Task: estimate the ML-r²SCAN+rVV10 result for Zr3OS5 (Pmn21).
Answer: static dielectric constant 25.3